ML-r2SCAN with HSE06 band edges predicts that the AlN(000-1)–InP3 interface (remark: this method failed a lab check) has a Schottky barrier to the conduction band of 2.09 eV.
ML-r2SCAN on a learned potential's paths gives Cs migration by the vacancy mechanism in Cs4PbO4 (space group P21/c) (charge: 3, path: the easiest) a migration barrier of 0.45 eV.
ML-r2SCAN gives monoclinic KRbMg2H18C4O20 (space group C2/m) an effective mass of a hole (m*h) of 17.6 m_e.
ML-r2SCAN gives S at infinite dilution in hexagonal Ge (space group P63/mmc) a solution energy relative to the elemental solute of 0.46 eV.
ML-r2SCAN+rVV10 predicts that monoclinic Rb2TiAs2 (space group P2/m) has a me* of 1.60 m_e.
an ML model of a dielectric-dependent hybrid + spin-orbit coupling predicts that Ba0.5Sr0.5Zr0.25Ti0.75O3/LaSc0.5Al0.5O3 on BiGa0.75Sc0.25O3(001) (remark: this method failed a lab check) has a conduction band offset ΔEc (positive if lower in the first layer) of 2.76 eV.
ML-r2SCAN gives C60H30N4Si6 glass (density 2.795 g/cm³) (remark: a learned potential made the glass) a DC dielectric constant of 9.5.
ML-r2SCAN gives CsKCu2S4 (space group Cmcm) a total (electronic + ionic) dielectric constant of 8.2.
ML-HSE06 + spin-orbit coupling gives In0.625Ga0.375As0.5625P0.4375/In0.4375Al0.5625As0.5625Sb0.4375 on AlP0.5Sb0.5(001) (remark: this method failed a lab check) a valence band offset ΔEv (positive if lower in the second layer) of -0.48 eV.
ML-r2SCAN+rVV10 with HSE06 band edges gives rhombohedral Bi2Te2S(0001) with a tetragonal WB(001) overlayer (remark: this method failed a lab check) a Schottky barrier to the conduction band of -0.81 eV.
ML-r2SCAN predicts that monoclinic Sr4Ag2HgCd3V6O24 (space group C2/c) has an average lattice thermal conductivity κL at 300 K without isotope scattering (Boltzmann transport equation, r2SCAN) of 0.94 W/(m K).
an ML model of the study of adsorption in HSE06 (starting from r2SCAN's structures) predicts that the tetragonal Sc25Co6Ag5Au4 (100) surface (space group I4/mcm) has a HSE06-calculated hydrogen adsorption energy ΔE_H of -1.10 eV.
ML-r2SCAN predicts that trigonal Hf15Nb5Ni4As12P4 (space group P-3m1) has a bulk modulus B of 161 GPa.
ML-HSE06 gives Si0.64Al0.24Ta0.12O1.66N0.18 glass (remark: a learned potential made the glass) an estimated band gap including tail states of 4.31 eV.
ML-HSE06 + spin-orbit coupling gives AlSb/In0.125Al0.6875Ga0.1875As0.875P0.125 on GaSb(001) (remark: this method failed a lab check) a conduction band offset ΔEc (positive if lower in the first layer) of -0.63 eV.
ML-r2SCAN gives cubic KSrTiTaO6 (space group F-43m) (at 300 K) a lattice thermal conductivity κ_pure of isotopically pure material of 5.2 W/(m K).
ML-r2SCAN predicts that trigonal La3TaGa2Cu5Si (space group P3m1) has a ħω_p of 2.63 eV.
ML-HSE06 predicts that an oxygen antisite on the fluorine site (OF) in orthorhombic RaWO3F2 (space group Cmcm) (remark: further charges may be stable) has a (+1/0) level relative to the valence band maximum of 1.18 eV.
ML-r2SCAN with hybrid band edges gives amorphous Ta0.5Ba0.5O1.5N0.17 on SiGe3 (remark: a learned potential made the glass; this method failed a lab check) an electron barrier height of 2.06 eV.
ML-r2SCAN with HSE06 band edges gives a chromium-on-hafnium substitution (CrHf) in tetragonal Ra4Hf3O10 (space group I4/mmm) (remark: further charges may be stable) a (+1/0) level relative to the valence band maximum of 1.45 eV.
ML-r2SCAN+rVV10 gives a NbN(100) contact to GeSe monolayer an unrelaxed W_sep of 1.57 J m⁻².
ML-r2SCAN predicts that orthorhombic TaMnIrPt (space group Pmmm) has an E_form of -0.61 eV atom⁻¹.
ML-r2SCAN gives crystalline Nb3Ti on amorphous HfO2 (remark: a learned potential made the glass) a rigid work of separation of 3.32 J m⁻².
ML-r2SCAN gives monoclinic CaIn2F8 (space group C2/m) a me* of 0.57 m_e.